# Values estimated by a neural network for materials that may not exist

When a β-Al0.75In0.5Ga0.75O3/β-(Al0.375Ga0.625)2O3 heterostructure on a (−201) β-Al0.5In0.5GaO3 substrate is calculated with an ML model of a dielectric-dependent hybrid with spin–orbit coupling (remark: this method failed a lab check), the CBM of β-Al0.75Ga1.25O3 relative to β-Al0.75In0.5Ga0.75O3 is 0.18 eV.

We ran ML-r2SCAN+rVV10 with HSE06 band edges on the K(110)/BeAl2O4(100) interface and found that its n-type barrier height is 3.82 eV.

We ran ML-r²SCAN on ZrVSi on Si(001) and found that its interfacial energy is 0.81 J/m².

We ran ML-r2SCAN+rVV10 with HSE06 band edges on calcium incorporated on the bismuth sublattice (CaBi) in monoclinic bismuth oxyselenide in C2/c (at the defect's most favorable μ limit) (remark: further charges may be stable) and found that its formation energy with the Fermi level at midgap is 0.85 eV.